Surrogate-model predictions

ML-HSE06 run on 4H-SiC, Pt in place of one C atom beside substitutional As on the Si sublattice (remark: shallow levels aren't counted) finished: location of ε(+2/+1) above the valence band edge = 0.87 eV